Properties predicted by machine learning for known or invented materials:

ML-r2SCAN+rVV10 run on Se4SnTe (P2/m), temp. 300 K finished: lattice thermal diffusivity α_L = 2.59 mm²/s